ML-r²SCAN+rVV10 gives Ca3RhBi3 in Immm a plasma frequency of 2.9 eV.
ML-r²SCAN+rVV10 predicts that the Mo2B(001) (I4/mcm)/NaBr(100) (Fm-3m) interface (remark: this method failed a lab check) has a work of separation of 0.6 J/m².
an ML model of the study of adsorption in HSE06+D4 (starting from r²SCAN's structures) gives the (010) surface plane of Tm2In24Pt3Au10 in Cmmm, orthorhombic an adsorption energy of H by HSE06+D4 of -0.1 eV.
ML-PBE0 predicts that Mg3BP3O12 in Ibca, orthorhombic has a static permittivity of 6.3.
ML-r²SCAN+U gives RbNa2UBr6 in R3, rhombohedral a mean electron mass of 9 electron masses.
ML-DFT-r2SCAN predicts that Cu5ScO4 in P4/mmm has an estimated band gap of 0.0 eV.
ML-DFT-r2SCAN gives LiCa6Mn3Cr6Ni5N15 in P3m1, trigonal a bulk modulus of 142 GPa.
ML-DFT-r2SCAN predicts that CaIrGe in Pnma, orthorhombic has an energy of formation of -0.7 eV per atom.
ML-DFT-r2SCAN gives a neutral aluminum vacancy defect (Vac_Al) in Al5As3O3 in Pmm2, orthorhombic (in the aluminum-rich limit) a defect formation energy of 4.7 eV.
ML-DFT-r2SCAN predicts that BiRe on amorphous ZrO2 with 7 O/nm² between them (remark: a learned potential made the glass; this method failed a lab check) has an effective work function of 4.7 eV.
ML-r²SCAN+U predicts that Sr2NbVO6 in I4cm has a hole mass of 5 m_e.
ML-DFT-r2SCAN predicts that the (10-11) surface of ZrNb3O6 in R-3 has an ionization potential of 4.3 eV.
ML-DFT-r2SCAN gives AlNb2Te4 in Fd-3m, cubic a bulk modulus of 68 GPa.
ML-r²SCAN+rVV10 with HSE06 band edges predicts that the Os(0001)/NaCl(110) (rock salt type) interface has an electron barrier of 2.8 eV.
ML-r²SCAN+rVV10 predicts that Na2HfCl6 in R-3 has a hole mass of 2.7 m_e.
ML-DFT-r2SCAN gives Th9NpTi2As18 in R-3 an estimated band gap of 0.0 eV.